Estimates, from a fitted model

Columns: ML-estimated indentation hardness [GPa]; ML-estimated Debye temperature θ_D [K]
TaVMoP: 11.0, 430
La0.8Nd0.2B6 (Pm-3m, #221): 23.7, 720
Ti0.96V0.2016Mn0.0084Cr1.83: 8.1, 480
CNi6Sc2: 7.6, 400
Tb2CdGe2: 4.51, 300
GeW3: 12.2, 410
In3Pt5: 4.71, 240
Tb2Pb2O7: 9.4, 370
Gd2.96Nd0.04Sc1.994Cr0.006Ga3O12: 11.6, 480
CaTlSi: 2.30, 220
CaSmAgS3: 2.19, 280
NaInGe: 1.97, 210
MnAs4Se6S2: 0.87, 180
HoB2Cl2: 4.40, 300
EuAuAgSe3: 1.34, 150
CaRh3: 2.67, 310